Surrogate-model predictions

monoclinic HfO2 (P21/c), vacancy of Hf next to interstitial O | ML-estimated HSE06 | E_b for (V_Hf-Oᵢ) (q = 0) from V_Hf (q = 0) + Oᵢ (q = 0) (positive = bound) 1.94 eV
IGZO (InGaZnO$_4$) (P2/m), Al replacing Zn neighboring K replacing Zn, ordered alloy | surrogate HSE06 (remark: shallow levels aren't counted) | ε(2+/+) − E_v 0.26 eV
hexagonal GeO₂, Li–S defect pair (LiGe–SO) | ML-predicted HSE06 | E_b for (Li_Ge-S_O) (q = +2) from Li_Ge (q = +1) + S_O (q = +1) (positive = bound) 5.85 eV
ZrSiO4 (I41/amd), N on O's site next to interstitial Cr | ML-predicted HSE06 (remark: shallow levels aren't counted) | E_c − ε(0/−) 1.26 eV
β-Ga2O3 (C2/m), N on O's site next to P on O's site | ML-predicted HSE06 | E_b for (N_O-P_O) (q = +6) from N_O (q = +1) + P_O (q = +5) (positive = bound) 0.85 eV
wurtzite ZnO (P63mc), Nb on Zn's site next to S on O's site | ML-estimated HSE06 | E_b for (Nb_Zn-S_O) (q = +1) from Nb_Zn (q = +1) + S_O (q = 0) (positive = bound) 0.01 eV
BeO (beryllium oxide) (P6₃mc), interstitial N (Nᵢ) diffusion, wurtzite, charge state +1 | ML-estimated HSE06 | migration barrier 2.42 eV
4H-SiC (P63mc), Au on Si's site next to Be on C's site | ML-HSE06 | E_b for neutral pair from neutral constituents (positive = bound) 2.43 eV
zinc blende Si₀.₅Ge₀.₅, Al–Fe defect pair (Al_Si–Feᵢ), ordered alloy phase | ML-predicted HSE06 | E_b for (Al_Si-Feᵢ) (q = -1) from Al_Si (q = -1) + Feᵢ (q = 0) (positive = bound) 0.1 eV
cubic Y₂O₃ (Ia-3), F–Sc defect pair (FO–ScY) | estimated HSE06 | E_b for (F_O-Sc_Y) (q = -2) from F_O (q = -1) + Sc_Y (q = -1) (positive = bound) -0.07 eV
zinc-blende InP (F-43m), S on P's site next to interstitial vanadium (V, which isn't a vacancy) | estimated HSE06 (remark: shallow levels aren't counted) | ε(3+/2+) − E_v 0.26 eV
diamond (C), Pt–Si defect pair (PtC–SiC) | ML-HSE06 (remark: shallow levels aren't counted) | ε(2+/+) − E_v 0.5 eV
Ge (Fd-3m), interstitial Ta (Taᵢ) diffusion, diamond-cubic, charge state -1 | estimated r2SCAN | migration barrier 1.5 eV
AlN (aluminum nitride) (P6₃mc), interstitial Mn (Mnᵢ) diffusion, wurtzite, charge state +3 | ML-predicted r2SCAN | migration barrier 2.15 eV
hexagonal La₂O₃, Sr–Zn defect pair (SrLa–ZnLa) | ML-estimated HSE06 (remark: shallow levels aren't counted) | ε(0/−) − E_v 1 eV
ordered Hf₀.₅Zr₀.₅O₂ (Pc), I–Mg defect pair (IO–MgHf), ordered alloy phase | ML-predicted HSE06 (remark: shallow levels aren't counted) | ε(−/3−) − E_v 5.29 eV
cuprite (Cu₂O), Cl–In defect pair (ClO–InCu) | ML-HSE06 | E_b for neutral pair from neutral constituents (positive = bound) -0.56 eV
monoclinic ZrO₂, C–N defect pair (C_O–Nᵢ) | surrogate HSE06 | E_b for (C_O-Nᵢ) (q = -1) from C_O (q = 0) + Nᵢ (q = -1) (positive = bound) 2.27 eV
SnO2 (P42/mnm), Sb migration by the interstitial mechanism, rutile, charge +1 | estimated r2SCAN | migration barrier 0.92 eV
MgO (magnesium oxide) (Fm-3m), vacancy-mediated As diffusion on the O sublattice, rock-salt, charge state -1 | ML-estimated HSE06 | migration barrier 4.84 eV
β-Si3N4 (P63/m), Ge on Si's site next to interstitial Na | ML-estimated HSE06 (remark: shallow levels aren't counted) | ε(−/3−) − E_v 5.74 eV
diamond cubic Si (Fd-3m), Ag on Si's site next to As on Si's site | ML-estimated HSE06 | E_b for E_F at midgap (positive = bound) 0.84 eV
anatase (TiO₂), C–Si defect pair (CTi–SiTi) | estimated HSE06 (remark: shallow levels aren't counted) | ε(+/0) − E_v 0.82 eV
wurtzite GaN (P63mc), C on Ga's site next to Y on Ga's site | ML-predicted HSE06 (remark: shallow levels aren't counted) | ε(2+/+) − E_v 0.35 eV